Estimated by a model fitted to DFT

[ML-estimated r2SCAN+rVV10] rhombohedral NiS (02-21)/orthorhombic GeSe (100) interface (remark: this method failed a lab check: work of separation): interface separation energy = 0.54 J/m^2
[ML-estimated r2SCAN+rVV10] P4/mmm MnIr(110) on C2/c MgGeO3(110) (remark: this method failed a lab check: work of separation): interface separation energy = 1.32 J/m^2
[ML-estimated r2SCAN+rVV10] N-terminated ε-Fe2N-type Ta2N (−12−11) covered by Pb (001) (remark: this method has passed no lab check, and failed one on pairs that react): work of interfacial separation per unit area = 1.49 J/m^2
[ML-estimated r2SCAN+rVV10] P-3m1 SrMg2N2(10-11) on P42/nmc ZrO2(100): interface separation energy = 1.81 J/m^2
[ML-estimated r2SCAN+rVV10] body-centered cubic K (111)/cubic GaP (111)B interface (remark: this method failed a lab check: work of separation): interface separation energy = 1.47 J/m^2
[ML-estimated r2SCAN+rVV10] cubic Sc3InN (110)/orthorhombic TiSi (210) interface: interface separation energy = 2 J/m^2
[ML-estimated r2SCAN+rVV10] I4/mmm ZrH2(112) on P-6m2 InSe(0001) (remark: this method failed a lab check: work of separation): interface separation energy = 0.95 J/m^2
[ML-estimated r2SCAN+rVV10] P-62m Pd2Si(0001) on R-3m SrSn2As2(0001): interface separation energy = 1.28 J/m^2
[ML-estimated r2SCAN+rVV10] orthorhombic ThSe2 (101)/monoclinic SrBi2O4 (100) interface: interface separation energy = 0.21 J/m^2
[ML-estimated r2SCAN+rVV10] I41/amd WB(001) on F-43m ZnS(110) (remark: this method failed a lab check: work of separation): interface separation energy = 1.08 J/m^2
[ML-estimated r2SCAN+rVV10] tetragonal WB (001)/hexagonal VB2 (10-12) interface: interface separation energy = 5.08 J/m^2
[ML-estimated r2SCAN+rVV10] Fm-3m CoSi2(110) on Pnma Ni2Ge(001): interface separation energy = 4.2 J/m^2
[ML-estimated r2SCAN+rVV10] Pm-3m TmAu(111) on P4/nmm ZrSiS(001): interface separation energy = 1.62 J/m^2
[ML-estimated r2SCAN+rVV10] tetragonal Mn2Au (103)/face-centered cubic Au (100) interface: interface separation energy = 2.73 J/m^2
[ML-estimated r2SCAN+rVV10] FeSi-type PdGa (110)/rhombohedral CsICl2 (11-20) interface (remark: this method failed a lab check: work of separation): interface separation energy = 0.85 J/m^2
[ML-estimated r2SCAN+rVV10] Pnma TiSi(110) on Pm-3m K3AuO(110) (remark: this method failed a lab check: work of separation): interface separation energy = 2.01 J/m^2